# A fitted model's guesses for known or invented materials (not calculations)

[ML-r2SCAN] Ba3SrNi6Rh4 in P4/mmm, No. 123: transverse elastic wave velocity v_t = 1.90 km/s
[ML-r2SCAN] MnGa2Co5Ge6 in P1: transverse elastic wave velocity v_t = 3.09 km/s
[ML-r2SCAN] AgUNbO6 in P21/c: transverse elastic wave velocity v_t = 2.07 km/s
[ML-r2SCAN] Y3Rh2Si2 in P3m1: transverse elastic wave velocity v_t = 2.60 km/s
[ML-r2SCAN] TiMo3Cu4 in Amm2, No. 38: transverse elastic wave velocity v_t = 2.91 km/s
[ML-r2SCAN] Ho3Pt2 in P21/c: transverse elastic wave velocity v_t = 1.32 km/s
[ML-r2SCAN] U8V5Cu14Si5 in I4/mmm: transverse elastic wave velocity v_t = 2.44 km/s
[ML-r2SCAN] Ba4Mg3C in P4/mmm, No. 123: transverse elastic wave velocity v_t = 1.83 km/s
[ML-r2SCAN] La8Mg3Al4Si2Rh3 in P4/mmm, No. 123: transverse elastic wave velocity v_t = 2.41 km/s
[ML-r2SCAN] Ba4DyBi2AsO4 in P21, No. 4: transverse elastic wave velocity v_t = 1.76 km/s
[ML-r2SCAN] Pu8P3Te4Se in R-3m, No. 166: transverse elastic wave velocity v_t = 1.95 km/s
[ML-r2SCAN] CuGaRhO4 in P4122, No. 91: transverse elastic wave velocity v_t = 3.00 km/s
[ML-r2SCAN+rVV10] Np4B4Br5 in C2/m, No. 12: transverse elastic wave velocity v_t = 1.58 km/s
[ML-r2SCAN] TiCrPd6 in P4/mmm, No. 123: transverse elastic wave velocity v_t = 2.58 km/s
[ML-r2SCAN] CaMgIrSn in Cmc21, No. 36: transverse elastic wave velocity v_t = 2.23 km/s
[ML-r2SCAN] Y3Mg3GeH6Pd6 in P3m1, No. 156: transverse elastic wave velocity v_t = 2.37 km/s